Rough figures, taken from calculations and perturbed at random

[approximate r2SCAN] Au (Fm-3m), W migration by the vacancy mechanism, fcc, on Au's site, paired with a vacancy of Au: migration energy (in all three dimensions) = 1.89 eV
[approximate HSE06] hexagonal GeO2, complex of F at an O site and a Ge vacancy (remark: F_O–v_Ge(-3) may not be converged; F_O–v_Ge can rearrange into a lower defect; v_Ge(-4) may not be converged; v_Ge can rearrange into a lower defect): binding energy (positive if they attract) (Fermi level at the conduction band's bottom) = 2.17 eV
[approximate HSE06] wurtzite GaN, Al on Ga's site next to Al on Ga's site: binding energy (positive if they attract) (Fermi level at the conduction band's bottom) = 0.08 eV
[approximate HSE06] monoclinic HfO2, C on O's site next to W on Hf's site (remark: the host may rearrange around C_O–W_Hf(+8); C_O–W_Hf(+8) may not be converged; the host may rearrange around C_O–W_Hf(+7); C_O–W_Hf(+7) may not be converged; C_O–W_Hf can rearrange into a lower defect): +8/+7 transition level relative to the CBM (downward) = 4.05 eV